{"formula": "CsK2Sb", "sg": "Fm-3m", "case": "dysprosium dopant on a potassium site", "xc": "ML-hybrid DFT (HSE06)", "remark": "further charges may be stable; 4f levels left out", "(+/0) donor level above the valence band [eV]": 1.70}
{"formula": "Sc2S3", "sg": "C2/m", "case": "chlorine dopant on a sulfur site", "xc": "ML-hybrid DFT (HSE06)", "remark": "further charges may be stable", "(+/0) donor level above the valence band [eV]": 1.90}
{"formula": "LiTiMn2Si2Ni2O12", "sg": "C2/c", "case": "interstitial O", "xc": "ML-r2SCAN with HSE06 band edges", "remark": "further charges may be stable", "(+/0) donor level above the valence band [eV]": 0.98}
{"formula": "ordered Hg0.5Cd0.5S", "sg": "Pna2_1", "case": "hydrogen interstitial", "xc": "ML-r2SCAN+rVV10 with HSE06 band edges", "remark": "further charges may be stable", "(+/0) donor level above the valence band [eV]": 1.31}